Crystal & Space group & Functional & Electron DOS effective mass [m₀] \\
\hline
RbIF$_6$ & R$\bar{3}$, rhombohedral & ML-r2SCAN & 7.3 \\
Bi$_2$Sn$_2$O$_5$ & P2$_1$, monoclinic & ML-r2SCAN & 0.98 \\
C8H8O4 & P21/c & ML-r2SCAN+rVV10 & 4.7 \\
α-K$_2$CO$_3$ & - & ML-r2SCAN & 0.61 \\
KAlSeS & R3m, rhombohedral & ML-r2SCAN & 0.39 \\
Np(P2S6)2 & I41/a & ML-r2SCAN+rVV10 & 15.6 \\
Na$_4$SrWO$_6$ & C2, monoclinic & ML-r2SCAN+U & 3.6 \\
Si$_{10}$H$_6$Br$_4$Cl$_2$HgCo$_2$ & P$\bar{4}$b2, tetragonal & ML-r2SCAN+rVV10 & 1.82 \\